Estimates from a network trained on simulations (not calculations):

formula	functional	remark	unrelaxed W_sep [J/m^2]
BeAu in contact with amorphous SiO2	ML-DFT-r2SCAN	a learned potential made the glass	1.10